A fitted model's guesses:

When CaRhCoB2 in I-4m2 is calculated with ML-r²SCAN, the average speed of sound is 4.08 km/s.
We ran ML-r²SCAN on Ni2RhZnN (nickel rhodium zinc nitride) in P4/mmm and found that its average speed of sound is 3.28 km/s.
We ran ML-r²SCAN on HfZr5Mn6 intermetallic in Cmmm and found that its average speed of sound is 2.53 km/s.
We ran ML-r²SCAN on Fe2Ti4HoB2C2 in I4/mmm and found that its average speed of sound is 4.77 km/s.